Values estimated by a neural network for known or invented materials (not simulated directly).

Formula; Symmetry; Method; Estimated band gap [eV]
La3Lu3BeGe3O4; P21; ML-HSE06; 0.20
Hg4InGa7O16; C2/m; ML-HSE06; 2.24
Li8Sr3Mg3CuP3N12; P2_1; ML-HSE06; 3.35
TlCoCl3; Pbca; ML-HSE06; 4.17